Surrogate-model predictions

{"compound": "α-quartz SiO2", "system": "Ge on Si's site next to Zn on Si's site", "method": "ML-HSE06", "remark": "shallow levels aren't counted", "(-1/-2) level measured from the valence band maximum [eV]": 2.82}
{"compound": "Al2O3", "space_group": "C2/m", "system": "interstitially diffusing Ta [+2], θ-phase", "method": "ML-predicted r2SCAN", "hopping barrier for long-range diffusion [eV]": 1.24}